Neural-network predictions for known or invented materials (not simulated directly).

With ML-r2SCAN, we obtain for the ErAs/InGaP<sub>2</sub>(110) interface an interface energy of 0.38 J/m².

With ML-r2SCAN, we obtain for MgPd on AlN(000-1) an interface energy of 1.96 J/m².

Calculations on the WC/InAlP<sub>2</sub>(001) interface with ML-r2SCAN yield an interface energy of 2.26 J/m².

Calculations on the GdSi/Ga<sub>2</sub>AsP(001) interface with ML-r2SCAN yield an interface energy of -0.57 J/m².

With ML-r2SCAN, we obtain for the ErS/Ga<sub>2</sub>AsP(001) interface an interface energy of 0.20 J/m².

With ML-r2SCAN, we obtain for Mo3S4 on AlN(10-10) an interface energy of 2.12 J/m².

With ML-r2SCAN, we obtain for the PdSb<sub>2</sub>/Si(111) interface, with Ag segregated at the interface an interface energy of 0.76 J/m².

With ML-r2SCAN, we obtain for Ti2Pd3 on AlGaN2(0001) an interface energy of 0.61 J/m².

With ML-r2SCAN, we obtain for the HfGa<sub>3</sub>/AlP(110) interface an interface energy of 1.10 J/m².

With ML-r2SCAN, we obtain for Fe3Si on Si(111), with segregated Se an interface energy of 1.51 J/m².

Calculations on La2Sn5 on Ge(111) with ML-r2SCAN yield an interface energy of 0.13 J/m².

With ML-r2SCAN, we obtain for the ScGa/4H-SiC(0001) interface an interface energy of 1.41 J/m².

Calculations on the Ti<sub>3</sub>Pt/InAlP<sub>2</sub>(001) interface with ML-r2SCAN yield an interface energy of -0.22 J/m².

With ML-r2SCAN, we obtain for NbTe2 on Si(001) an interface energy of 0.96 J/m².

With ML-r2SCAN, we obtain for the AgZn/AlGaAs<sub>2</sub>(001) interface an interface energy of 0.77 J/m².

With ML-r2SCAN, we obtain for CoSn2 on GaSb(110) an interface energy of 0.61 J/m².

With ML-r2SCAN, we obtain for the TaAl<sub>3</sub>/AlGaSb<sub>2</sub>(001) interface an interface energy of 1.31 J/m².

With ML-r2SCAN, we obtain for the WB<sub>2</sub>/diamond(111) interface an interface energy of 3.62 J/m².

Calculations on the NbSi<sub>2</sub>/ZnSe(110) interface with ML-r2SCAN yield an interface energy of 1.50 J/m².

With ML-r2SCAN, we obtain for the Ti<sub>3</sub>Ga/Si(100) interface, with Be segregated at the interface an interface energy of 0.15 J/m².

With ML-r2SCAN, we obtain for the Mg<sub>5</sub>Ga<sub>2</sub>/CdS(0001) interface an interface energy of -1.06 J/m².

Calculations on VRh3 on GaN(0001) with ML-r2SCAN yield an interface energy of 1.53 J/m².

With ML-r2SCAN, we obtain for the Sc<sub>3</sub>Si<sub>5</sub>/AlGaN<sub>2</sub>(000-1) interface an interface energy of -0.08 J/m².

Calculations on the PdSn<sub>4</sub>/InAlAs<sub>2</sub>(001) interface with ML-r2SCAN yield an interface energy of 0.59 J/m².

Calculations on the ScRh<sub>3</sub>/AlSb(001) interface with ML-r2SCAN yield an interface energy of -0.30 J/m².

Calculations on the ZrGe<sub>2</sub>/diamond(100) interface with ML-r2SCAN yield an interface energy of 3.31 J/m².

With ML-r2SCAN, we obtain for the ScNi<sub>2</sub>/Ge(100) interface an interface energy of 0.10 J/m².

Calculations on the Zr<sub>5</sub>Ge<sub>3</sub>/AlN(0001) interface with ML-r2SCAN yield an interface energy of 2.15 J/m².

With ML-r2SCAN, we obtain for the ScNi/GaN(10-10) interface an interface energy of -0.69 J/m².

Calculations on the RuO<sub>2</sub>/SiGe(100) interface with ML-r2SCAN yield an interface energy of -3.71 J/m².

Calculations on PtGe2 on BP(110) with ML-r2SCAN yield an interface energy of 1.52 J/m².

Calculations on the TaPt<sub>3</sub>/AlN(10-10) interface with ML-r2SCAN yield an interface energy of 2.31 J/m².